Estimates for ideal, clean interfaces

compound, theory, remark, result
P4/mmm MnIr(112) on Cmcm ScSi(111), ML-estimated r2SCAN+rVV10, -, work of separation per unit area 3.7 J/m²
orthorhombic Ti₂Se (010)/hexagonal YSi₂ (11-20), ML-estimated r2SCAN+rVV10, -, work of separation per unit area 2.3 J/m²
cubic Pt (100)/trigonal SnSe₂ (0001), ML-estimated r2SCAN+rVV10, this method failed a lab check: work of separation, work of separation per unit area 2 J/m²
hexagonal NiSb (10-10)/orthorhombic ZrPtGe (001), ML-estimated r2SCAN+rVV10, -, work of separation per unit area 2 J/m²
Sn (100)/LaPO₄ (001) (monazite structure) stack, ML-estimated r2SCAN+rVV10, this method failed a lab check: a work of adhesion's change between two substrates, interface separation energy 0.5 J/m²
Fm-3m Au(111) on C2/m HgCdO2(100), ML-estimated r2SCAN+rVV10, this method failed a lab check: work of separation, work of separation per unit area 1 J/m²
Cd(0001) on Sn-ended Zr2SnC(0001) (211 MAX structure), ML-estimated r2SCAN+rVV10, "this method has passed no lab check, and failed one on pairs that react", interface separation energy 1.3 J/m²
Fm-3m HoTe(100) on Pm-3n V3Sn(100), ML-estimated r2SCAN+rVV10, -, work of separation per unit area 1.8 J/m²
tetragonal AuBr (001)/tetragonal SnO₂ (101), ML-estimated r2SCAN+rVV10, -, work of separation per unit area 0.3 J/m²
tetragonal Ta₂Ni (101)/cubic CdS (110), ML-estimated r2SCAN+rVV10, this method failed a lab check: work of separation, work of separation per unit area 2.4 J/m²
trigonal HfS₂ (0001)/trigonal CaI₂ (0001), ML-estimated r2SCAN+rVV10, -, work of separation per unit area 0.2 J/m²
cubic HoAs (100)/orthorhombic Pd₂B (010), ML-estimated r2SCAN+rVV10, -, work of separation per unit area 1.8 J/m²